Surrogate-model predictions

At the ML-predicted r2SCAN+rVV10 level, the Ta(111) [Im-3m]/MoSi2(001) [I4/mmm] interface shows an ideal work of separation (W_sep) of 4.64 J m⁻².